Estimates, from a fitted model

# ML-estimated fundamental band gap [eV]
Co1 Ir2 O4 1.98
Na1 Nb1 S4 Sn1 1.51
Ga1 In1 Se3 (P6_1) 2.18
Zn0.97Hg0.03Te 2.04
Co1 La2 Mg1 O6 1.38
WMn2P11.28Si0.72 0.47
O0.5Te0.5 2.18
Ba1 Ge1 Li2 Te4 1.20
Fddd K2V0.4Nb0.6AgS4 1.99
P21 Ba2AsBiSe5 1.20
La0.92Ti3Bi3.08O12 3.58
La0.196Sm0.784MnO3 1.28
CuGa0.82In0.18S2 2.21
Ga2 Nb2 O9 Zn1 3.90
K2TeH6Se0.9S0.1O10 4.34
La1 O6 Ru1 Sr2 1.43
Co3 Li5 Na4 O9 1.57
Hg3PS4Cl 2.64
Li0.5GeMg1.6625Cd0.0875Se4 2.27
Ag2MgPO4F 3.89
CaCuP0.95As0.05 1.63
AgSi3GaSe8 2.52
Ag9 B1 K1 P3 S14 2.58
C2/m V3S5 0.30